Estimates only: a machine-learned model predicted what each named method would give, and no value below is a calculation or measurement. Some random noise has been added.

The value we adopt for the ML-estimated r2SCAN impurity-modified work of separation of the Cr(110)/baddeleyite-type HfO2(111) boundary decorated with C at a coverage of 1/4 ML (remark: not checked against measurements) is 1.1 J/m².
The pairing energy (isolated neutral defects minus neutral pair, positive if bound) that ML-estimated HSE06 assigns to Au at an interstitial site immediately neighbouring the Mg_Ga substitutional defect in wurtzite GaN is 1.47 eV.
The short answer is that the ML-estimated r2SCAN interface segregation energy for the Mn interstitial sitting between the Ca film and the Si(001) surface (remark: an idealized interface) is about -1.53 eV.
[ML-estimated HSE06] The pair dissociation energy (energy needed to split the neutral pair into isolated neutral defects) for an extra Co atom between lattice sites paired with the Sc-on-Si substitution at nearest-neighbour distance in silicon is 1.62 eV.
The interface segregation energy (lowest-energy interface site minus semiconductor bulk site) that ML-estimated r2SCAN assigns to interstitial Co at the plane of contact between Ti and SiGe(110) (remark: an idealized interface) is -2.8 eV.
In this work, the relaxed work of separation for Ag(001) in contact with C40-type NbSi2(11-21) across an interface containing an amount of B equivalent to 0.87 ML (remark: not checked against measurements) at the ML-estimated r2SCAN level is 1.31 J/m2.
If you need the defect binding energy (pair and separate parts all uncharged, positive means bound) for ZnTe with vanadium substituting for Zn sitting right next to Cl at an interstitial site, ML-estimated HSE06 gives 2.8 eV.
The ML-estimated HSE06 binding energy (drop in energy from two distant neutral defects to one neutral pair) for interstitial Cl directly beside the Cl_i defect in germanium is about -0.1 eV.
Applied to Li substituting for Zn paired with Au substituting for Ga at nearest-neighbour distance in InGaZnO4 (P2/m), ML-estimated HSE06 gives the defect binding energy (pair and separate parts all uncharged, positive means bound) as about 0.6 eV.
For an overlayer of Rh(111) on ThO2(111) (fluorite structure) with 1/3 ML of F at the buried interface (remark: this method failed a lab check: a work of adhesion's change between two substrates), the ML-estimated r2SCAN+rVV10 work of separation is 1.69 J/m².
With exchange and correlation described by ML-estimated HSE06, the binding energy (cost of moving the two defects far apart, all species neutral) for the first-neighbour pair formed by substitutional B on the W site and one Cu atom in an interstitial position in bulk 2H-WS2 is 1.8 eV.
With the ML-estimated HSE06 functional, the neutral binding energy (referenced to the two isolated neutral defects, positive if pairing is favoured) for a pair of adjacent defects in wurtzite AlN comprising Pd substituting for Al and the V_Al defect works out to about 1.2 eV.
Applied to In(101) on SiO2(101) (α-cristobalite structure) with 1.11 ML of F between them (remark: not checked against measurements), ML-estimated r2SCAN gives the interfacial work of separation (both surfaces relaxed, impurity retained by the one that binds it more strongly) as 0.1 J/m².
